These notes report only estimates from a machine-learned model of what the named methods would give, not calculations or measurements. Some random noise has been added.

Entry for Ag at an interstitial site at the interface of ZrSi2 on Ge(111) (remark: an idealized interface): ML-r2SCAN interfacial dopant segregation energy = -2.0 eV.
This section concerns one Sb atom in place of a host Si atom at the Si(110) face beneath a layer of Cu (remark: an idealized interface), whose solute segregation energy (energy with the dopant at its preferred interface site less that with it in the semiconductor) in ML-r2SCAN is -0.41 eV.
In this work, the interface segregation energy for a single Na interstitial at the interface of Y2Au on Si(001) (remark: an idealized interface) at the ML-r2SCAN level is -1.0 eV.
The ML-r2SCAN dopant segregation energy (best interface site relative to the semiconductor interior, negative if the interface is preferred) for the Ge-on-Si substitution where amorphous Hf0.5Zr0.5O1.45N0.36 meets Si(001) (remark: an idealized interface; a learned potential made the glass) is -0.2 eV.
With exchange and correlation described by ML-r2SCAN, the segregation energy (dopant energy at the best interface site minus that inside the semiconductor) for the Mn interstitial at the buried interface of amorphous Ga2O3-covered Si(001) (remark: an idealized interface; a learned potential made the glass) is about 0.0 eV.
